largely disordered CaCr/a-SiO2 interface; ML-DFT-r2SCAN (remark: a learned potential made the glass); unrelaxed work of separation 3.2 J/m²
Rb2MgF4 (001) (No. 139); ML-DFT-r2SCAN; ionization potential 6.3 eV